Surrogate-model predictions

Nb4O5(100)/PtGe(101) by ML-predicted r2SCAN+rVV10 -> work per unit area to separate the interface into two free surfaces 3.09 J/m²
Ir(111)/Sc-terminated ScB2(0001) interface by ML-predicted r2SCAN+rVV10 (remark: this method has passed no lab check, and failed one on pairs that react) -> reversible work per unit area to separate the interface into two free surfaces 5.14 J/m²